crystal & symmetry & functional & below-bandgap Fresnel reflectance \\
\hline
B2O3 & Ia-3 & ML-r²SCAN & 0.0406 \\
Ca2Mn5CuPbO10 & P63/m & ML-r²SCAN+U and HSE06 & 0.147 \\
Mg2CuO2F2 & I4/mmm & ML-PBEsol+U & 0.102 \\
tetragonal Mg₂SnF₆ & P4₂/mnm, No. 136 & ML-HSE06 & 0.0464 \\
triclinic CaSe₂O₇ & P-1, No. 2 & ML-HSE06 & 0.0437 \\
rhombohedral CsKSc₂S₄ & R-3m, No. 166 & ML-HSE06 & 0.144 \\
triclinic MgGe₂B₂O₈ & P-1, No. 2 & ML-r²SCAN & 0.084 \\
Zr8Cd7Te7PbO46 & P312 & ML-HSE06 & 0.110 \\
hexagonal Sr₄Sb₂O₉ & P6₃/m, No. 176 & ML-HSE06 & 0.078 \\
monoclinic Pd₂SnS₆ & C2/m, No. 12 & ML-r²SCAN and r²SCAN+rVV10 & 0.299 \\
hexagonal Ba₃CoN₃ & P6₃/m, No. 176 & ML-r²SCAN+U and HSE06 & 0.214 \\
monoclinic CaIn₂F₈ & C2/m, No. 12 & ML-HSE06 & 0.0359 \\
monoclinic Er₂Ag₃BiS₆ & C2/m, No. 12 & ML-r²SCAN & 0.252 \\
cubic BiAu₃Sc₄O₁₂ & Im-3, No. 204 & ML-HSE06 & 0.167 \\
orthorhombic SrCuPdO₄ & Pnma, No. 62 & ML-HSE06 & 0.183 \\
triclinic Sn(PO₄)(OH) & P-1, No. 2 & ML-HSE06 & 0.0630 \\
rhombohedral LaAcCu₂O₆ & R32, No. 155 & ML-r²SCAN+U and HSE06 & 0.257 \\
trigonal CsKAg₂Te₂Cl₁₂ & P312, No. 149 & ML-HSE06 & 0.083 \\
monoclinic C₁₃H₁₇N₃O & Cc, No. 9 & ML-r²SCAN and r²SCAN+rVV10 & 0.0609 \\
monoclinic Sr₄CoCrO₈ & C2/c, No. 15 & ML-HSE06 & 0.144 \\
trigonal KSiClO₆ & P312, No. 149 & ML-HSE06 & 0.0461 \\
monoclinic MoTeO₄ & C2, No. 5 & ML-HSE06 & 0.163 \\
tetragonal MgNiF₄ & I4₁md, No. 109 & ML-r²SCAN+U and HSE06 & 0.0364 \\
monoclinic MgInGeN₃ & Cc, No. 9 & ML-HSE06 & 0.148 \\